Machine-learning estimates, not calculations

zinc-blende GaSb, Be_i diffusion, +2 charge state
functional: ML-predicted r2SCAN meta-GGA
migration barrier: 0.58 eV